ML-r²SCAN gives a Sb₃Ir/amorphous SiO₂ gate stack (remark: a learned potential made the glass) an unrelaxed work of adhesion of 0.0 J/m2.

ML-r²SCAN predicts that Pt3Mg on amorphous SiO2 (remark: a learned potential made the glass) has an unrelaxed work of adhesion of 1.1 J/m2.

ML-r²SCAN predicts that a CrNb/amorphous HfO₂ gate stack, with 4.5 interfacial O atoms per nm² (remark: a learned potential made the glass) has an unrelaxed work of adhesion of 3.2 J/m2.

ML-r²SCAN gives a MoW/amorphous HfSiO₄ gate stack (remark: a learned potential made the glass) an unrelaxed work of adhesion of 1.8 J/m2.

ML-r²SCAN predicts that an Os₃Be/amorphous SiO₂ gate stack (remark: a learned potential made the glass) has an unrelaxed work of adhesion of 1.4 J/m2.

ML-r²SCAN predicts that Pt3Ag on amorphous Al2O3 with 2 O/nm² between them (remark: a learned potential made the glass) has an unrelaxed work of adhesion of 1.6 J/m2.

ML-r²SCAN gives a Ni₃Bi/amorphous ZrO₂ gate stack, with 7 interfacial O atoms per nm² (remark: a learned potential made the glass) an unrelaxed work of adhesion of 1.9 J/m2.

ML-r²SCAN predicts that a crystalline Mg₃Mo/amorphous ZrO₂ gate stack, with 2 interfacial O atoms per nm² (remark: a learned potential made the glass) has an unrelaxed work of adhesion of 3.2 J/m2.

ML-r²SCAN predicts that Lu3Ta on amorphous SiO2 (remark: a learned potential made the glass) has an unrelaxed work of adhesion of 3.5 J/m2.

ML-r²SCAN predicts that largely disordered AlBa on amorphous ZrO2 (remark: a learned potential made the glass) has an unrelaxed work of adhesion of 2.6 J/m2.

ML-r²SCAN gives crystalline FeHf on amorphous ZrO2 (remark: a learned potential made the glass) an unrelaxed work of adhesion of 4.3 J/m2.

ML-r²SCAN gives a LaPt/amorphous HfO₂ gate stack (remark: a learned potential made the glass) an unrelaxed work of adhesion of 2.7 J/m2.

ML-r²SCAN predicts that a MnTa/amorphous SiO₂ gate stack (remark: a learned potential made the glass) has an unrelaxed work of adhesion of 2.2 J/m2.

ML-r²SCAN gives an Au₃Ca/amorphous Al₂O₃ gate stack (remark: a learned potential made the glass) an unrelaxed work of adhesion of 1.5 J/m2.

ML-r²SCAN predicts that a Sc₃Au/amorphous ZrO₂ gate stack (remark: a learned potential made the glass) has an unrelaxed work of adhesion of 4.5 J/m2.

ML-r²SCAN gives a crystalline TcN/amorphous ZrO₂ gate stack, with 7 interfacial O atoms per nm² (remark: a learned potential made the glass) an unrelaxed work of adhesion of 3.3 J/m2.